Within ML-r2SCAN, La2ZnAl7 (space group P-4m2) is found to have a width of the photon-energy range with hyperbolic dispersion of 0.000 eV.
Within ML-r2SCAN+SOC, C16H8F4I2N2O2 (space group P-1) is found to have a valence-band spin-splitting coefficient α of 0.0000 eV Å.
Pr₂O₂S (space group #164) was studied in ML-r2SCAN+rVV10, where its D_calc equals 6.07 g cm⁻³.
Ta₅Ti₂ (space group #166) was studied in ML-r2SCAN, where its modulus of elasticity equals 134 GPa.
Within ML-r2SCAN, IrMn₂Mo (space group #44) is found to have a width of the photon-energy range with hyperbolic dispersion of 0.000 eV.
Nb₁₆CoSb₃Pt₄ (space group #69) was studied in ML-r2SCAN, where its Im ε_inter at ħω = 3 eV equals 19.2.
NpAuCsTe₃ (space group #63) was studied in ML-r2SCAN+rVV10, where its hole effective mass along c equals 1.18 m_e.
Within ML-r2SCAN, Sr₄In₈Si₃Sn₂Ge₃ (space group #31) is found to have an elastic tensor component C13 of 29 GPa.
Mo₂AgK₃O₈ (space group #164) was studied in ML-r2SCAN, where its effective mass of holes in the a–b plane equals 11.6 m_e.
Within ML-r2SCAN, GdTeO₄F (space group #1) is found to have an energy distance to the next-lowest conduction band with the same spin orientation of 0.82 eV.
Na2TlIn3O7 (space group P-421m) was studied in ML-r2SCAN, where its F_vib including zero-point energy at 1000 K equals -274 meV atom⁻¹.
Within ML-r2SCAN, Mg3GaZn2 (space group Cmmm) is found to have an Im ε_inter at ħω = 3 eV of 10.2.